Values estimated by a neural network for materials that may not exist (not first-principles results).

crystal  space group  case  theory  remark  result
Na<sub>2</sub>TlCl<sub>3</sub>(100) slab  Pmc2<sub>1</sub>  -  ML-DFT (r2SCAN)  -  surface energy 0.2 J/m²
ZrGa2 on ZnO(0001)  -  -  ML-r2SCAN with HSE06 band edges  this method failed a lab check  electron barrier -1.0 eV
IrTi<sub>2</sub>O  Cmmm  (Ti_Ir + Ir_Ti) defect complex, charge: 0  ML-DFT (r2SCAN)  -  energy to exchange two nearby atoms 2.1 eV
Mn<sub>2</sub>SCl<sub>2</sub>(10-10) slab  P-3m1  from the bulk band edges  ML-r2SCAN+rVV10  -  ionization potential 6.5 eV
W<sub>7</sub>MoSe<sub>16</sub>  P-6m2  Au substituting for Se  ML-hybrid DFT (HSE06)  further charges may be stable  transition level above valence band (+1/0) 0.1 eV
interface of Ge<sub>0.90625</sub>Si<sub>0.09375</sub> with GaP (substrate: GaAs(110))  -  -  ML-HSE06 + spin-orbit coupling  this method failed a lab check  hole barrier from the first layer into the second 0.9 eV
NiSe<sub>4</sub>  C2/m  -  ML-r2SCAN+rVV10  -  energy of formation -0.1 eV per atom
amorphous Sc<sub>0.7</sub>Ga<sub>0.3</sub>O<sub>0.91</sub>N<sub>0.39</sub> on a GaN substrate  -  -  ML-r2SCAN with hybrid band edges  a learned potential made the glass; this method failed a lab check  electron barrier 1.1 eV
a-Si<sub>0.75</sub>Ti<sub>0.13</sub>Mg<sub>0.12</sub>O<sub>1.88</sub>  -  -  an ML model of a learned potential  -  density 2.4 g/cm³
amorphous In52Sb48 oxide  -  -  ML-r2SCAN+rVV10  a learned potential made the glass  Young's modulus 102 GPa
Ba<sub>4</sub>Zr<sub>3</sub>HfO<sub>12</sub>  I4mm  O vacancy hopping, ion charge: -2, path: the easiest  ML-r2SCAN on a learned potential's paths  -  migration barrier 0.8 eV
RbNa<sub>2</sub>TaSe<sub>4</sub>  I-42m  -  ML-r2SCAN+rVV10  -  energy of formation -1.2 eV per atom